Machine-learning estimates, not calculations

[ML-predicted r2SCAN+rVV10] hexagonal InN(0001)A with a hexagonal CaIn2P2(0001) overlayer: work of separation = 2.08 J/m²